# Output of a DFT surrogate for possibly hypothetical materials

According to ML-r2SCAN, Ta6CoPd [I4/mmm] has a sound velocity vT (shear mode) of 2.2 km s⁻¹.
At the ML-r2SCAN level, Hf8ZrAlZn2In [P1] shows a sound velocity vT (shear mode) of 2.2 km s⁻¹.
According to ML-r2SCAN, Mg2GeAs [P63/mmc] has a sound velocity vT (shear mode) of 2.8 km s⁻¹.
According to ML-r2SCAN, Mn5Mo [Cmmm] has a sound velocity vT (shear mode) of 2.8 km s⁻¹.
According to ML-r2SCAN, Mn2In2GaPt3 [Pmmm] has a sound velocity vT (shear mode) of 1.9 km s⁻¹.
At the ML-r2SCAN level, the Sr-Pb compound SrPb3 [P6_3mc] shows a sound velocity vT (shear mode) of 1.17 km s⁻¹.
At the ML-r2SCAN level, Pd2SnSb [Pmmn] shows a sound velocity vT (shear mode) of 1.9 km s⁻¹.
At the ML-r2SCAN level, Zr12Mo5C3N16 [P4/mmm] shows a sound velocity vT (shear mode) of 4.6 km s⁻¹.
According to ML-r2SCAN, the Sr-Rh-Ga compound SrRhGa11 [C2/m] has a sound velocity vT (shear mode) of 2.0 km s⁻¹.
At the ML-r2SCAN level, Li3Fe10Co12HPt [Pca2_1] shows a sound velocity vT (shear mode) of 2.9 km s⁻¹.
At the ML-r2SCAN level, Ca8Mg2Zn2CdO13 [I4/m] shows a sound velocity vT (shear mode) of 4.2 km s⁻¹.
According to ML-r2SCAN, lanthanum hafnium titanium telluride (La3Hf3TiTe2) [P-62m] has a sound velocity vT (shear mode) of 2.1 km s⁻¹.
According to ML-r2SCAN, the Zn-Cu-Pd-Pt compound Zn9Cu2Pd3Pt4 [P222] has a sound velocity vT (shear mode) of 2.0 km s⁻¹.
According to ML-r2SCAN, the Y-In-Ga compound Y8In2Ga [C2/m] has a sound velocity vT (shear mode) of 2.1 km s⁻¹.
At the ML-r2SCAN level, the La-Al-Co-Ag compound La9AlCoAg [P4_2/mnm] shows a sound velocity vT (shear mode) of 1.5 km s⁻¹.
According to ML-r2SCAN, BaSr3CaGe6Au4 [P-1] has a sound velocity vT (shear mode) of 1.9 km s⁻¹.
At the ML-r2SCAN level, the Mn-Pd-Au compound Mn2Pd6Au [C2/m] shows a sound velocity vT (shear mode) of 2.2 km s⁻¹.
At the ML-r2SCAN+rVV10 level, tristrontium diphosphide (Sr3P2) [Ia-3] shows a sound velocity vT (shear mode) of 2.2 km s⁻¹.
According to ML-r2SCAN, Ba3BiPd2O9 [C2/c] has a sound velocity vT (shear mode) of 2.4 km s⁻¹.
According to ML-r2SCAN+rVV10, Zr2GaNi2Sn3SbAs4 [P3] has a sound velocity vT (shear mode) of 2.4 km s⁻¹.
At the ML-r2SCAN level, the Y-Ag-Zn compound Y3Ag2Zn [P4/mmm] shows a sound velocity vT (shear mode) of 2.2 km s⁻¹.
According to ML-r2SCAN, LaMnIn [Imma] has a sound velocity vT (shear mode) of 2.3 km s⁻¹.
According to ML-r2SCAN+rVV10, Ba4IrSe2S [P2/m] has a sound velocity vT (shear mode) of 1.9 km s⁻¹.
According to ML-r2SCAN+U, barium lanthanum manganese oxide (Ba5La8Mn4O21) [I4/m] has a sound velocity vT (shear mode) of 2.8 km s⁻¹.